Estimates, from a fitted model

Columns: ML-estimated thermal conductivity k [W/(m K)]; ML-estimated Debye characteristic temperature [kelvin]
NdPW3 = 12.3, 294
Ta4Ni4Sb = 5.4, 291
Ni2SbS2 = 13.6, 269
B3ErNi4O10 (No. 8) = 4.14, 571
Co(ZnS2)2 = 3.63, 328
BeSiAs2 = 63, 457
KSbTe2 = 0.80, 163
ZnSnPN = 6.0, 385
YPdAs = 2.38, 285
Zn3Ag2Se4 = 0.94, 216
Rb3SbBr3Cl5 = 0.51, 133
NiSn2Se5 = 1.64, 193
Cu1.8032As0.1568S = 0.84, 267
Sr2P2MnO9 = 2.39, 429
AgTlI1.25Cl0.75 = 0.179, 110
LaGdCr2Te2Se11 = 0.79, 204
InAl2P3 = 16.6, 414
C6Mo23 = 29.9, 484
NaLuIn2Mo2Se11 = 1.05, 170
K2Mn3V2SiO11 = 1.93, 431
Al5AgS8 = 2.33, 341
BaSn2As2 = 1.67, 228
BTe = 37.9, 257
Al0.61Ga0.39As = 17.8, 363